At the ML-HSE06 level, Fe(In) in Ag1 In1 S2 Te4 Zn4 (Cmc21) (remark: further charges may be stable) shows a trap depth Ec − Et (0/1-) of 1.06 eV.
According to ML-r2SCAN, against HSE06's band edges, Sb(W) in tungsten trioxide (P21/c) has a deepest defect level measured from the nearest band edge of 0.94 eV.
At the ML-r2SCAN level, Mg1 Mn3 P4 Ru3 (P-6m2) shows an αs (opaque sample) of 46.5 %.
At the ML-r2SCAN level, Pt1 Si3 V12 (Pmmm) shows a lowest plasmon frequency of 20.8 eV.
According to ML-r2SCAN with HSE06's shift, glassy Ta–B–Zr–O (18.3 at.% Ta, 11.3 at.% B, 2.6 at.% Zr and 67.8 at.% O) (remark: a learned potential made the glass; this method failed a lab check) has a refractive index at 633 nm of 1.947.
According to ML-r2SCAN+U, Ge2 Na1 O6 Re1 (C2/c) has a m*_DOS (electrons) of 5.7 m0.
According to ML-r2SCAN, MgTi2Rh2CuZn2 (P-4m2) has an average interband contribution to Im(ε) in the 800–2500 nm range of 27.8.
At the ML-r2SCAN+U level, Cr1 Cu1 O4 Rh1 (P4122) shows a first-order pressure coefficient of the electronic gap of 6 meV/GPa.
At the ML-r2SCAN level, thiospinel copper cobalt sulfide shows an absorptive part of the interband relative permittivity at 5 eV of 4.59.
According to ML-r2SCAN+rVV10, Na6SrHf3I20 (R-3m) has a Debye temp. (from avg. phonon frequency) of 170 K.
According to ML-r2SCAN, Co7 Pd2 Se2 (Imm2) has an elastic stiffness C66 of 59.2 GPa.
According to ML-r2SCAN with HSE06 band edges, Pr(Zn) in As5 Ge1 P18 Zn1 (I-42d) (remark: further charges may be stable; 4f levels left out) has a trap depth Ec − Et (1+/0) of 0.19 eV.
At the ML-r2SCAN + spin-orbit coupling level, K3 Pa1 Pb2 S6 (C2/m) shows a conduction-band spin-splitting coefficient α of 0.0000 eV Å.
According to ML-r2SCAN+rVV10, Ca1 S3 Y2 (P-3m1) has a vl of 6.01 km/s.
At the ML-r2SCAN level, Cd1 Cr8 Mg2 Se16 Zn1 (P1) shows a phonon contribution to the Helmholtz free energy (T = 298 K) of -18 meV/atom.
According to ML-r2SCAN+rVV10, Be1 Ge1 Se2 (Pmc21) has a phonon contribution to the Helmholtz free energy (T = 1000 K) of -348 meV/atom.